Estimated by a model fitted to DFT

At the estimated r²SCAN+rVV10 level, tetragonal MnO2(100) on top of orthorhombic GeSe(100) shows a work of separation per unit area of 0.65 J/m2.
At the estimated r²SCAN+rVV10 level, fcc Ni(100) on top of cubic MgPd(110) shows a work of separation per unit area of 3.24 J/m2.
At the estimated r²SCAN+rVV10 level, hexagonal Hf(0001) on top of hexagonal CdSe(10-10) (remark: this method failed a lab check: work of separation) shows a work of separation per unit area of 2.01 J/m2.
According to estimated r²SCAN+rVV10, bcc W(100) on top of tetragonal HfO2(101) (remark: this method failed a lab check: work of separation) has a work of separation per unit area of 2.67 J/m2.
At the estimated r²SCAN+rVV10 level, the TiB(101)–CuAu(101) interface (remark: this method has passed no lab check, and failed one on pairs that react) shows an interface separation energy of 2.98 J/m2.
According to estimated r²SCAN+rVV10, tetragonal Pd4Se(001) on top of MAX-phase Zr2InN(0001) has a work of separation per unit area of 4.84 J/m2.
According to estimated r²SCAN+rVV10, orthorhombic SrSn(010) on top of cubic TmMg(110) has a work of separation per unit area of 1.18 J/m2.
At the estimated r²SCAN+rVV10 level, I4/mmm Pt2Si(100) on Fddd RuGa2(111) (remark: this method failed a lab check: work of separation) shows a work of separation per unit area of 2.91 J/m2.
According to estimated r²SCAN+rVV10, hexagonal MoC(11-20) on top of monoclinic Ni3Sn4(100) has a work of separation per unit area of 4.21 J/m2.
According to estimated r²SCAN+rVV10, tetragonal AlInP2(001) [zincblende (100)] on top of orthorhombic SrHfO3(010) has a work of separation per unit area of 1.33 J/m2.
According to estimated r²SCAN+rVV10, rock-salt NdTe(100) on top of orthorhombic Nb2B3(111) has a work of separation per unit area of 1.92 J/m2.
At the estimated r²SCAN+rVV10 level, chalcopyrite CaGeN2(100) on top of trigonal SrMg2N2(10-11) shows a work of separation per unit area of 1.29 J/m2.